# Values estimated by a neural network for known or invented materials (not first-principles results)

Formula	Symmetry	System	Method	Remark	Formation energy at the VBM for charge state 0 [eV]
CaMoO4	Immm	Ca on Mo's site, in the growth that favours it most	ML-r2SCAN with HSE06 band edges	further charges may be stable	5.74